Values estimated by a neural network.

At the ML-r2SCAN meta-GGA level, rhombohedral PtZnO3 [R-3] (remark: without LO-TO splitting) shows an ω_max(Γ) of 648 cm^-1.
According to ML-r2SCAN meta-GGA, gadolinium gallium garnet (Gd3Ga5O12) (remark: without LO-TO splitting) has an ω_max(Γ) of 733 cm^-1.